{"formula": "BaAgScSe3", "sg": "Cmcm", "xc": "ML-r2SCAN", "hole mass [m_e]": 0.59}
{"formula": "At4Li3O12Tl", "sg": "P-1, triclinic", "xc": "ML-r2SCAN", "hole mass [m_e]": 3.20}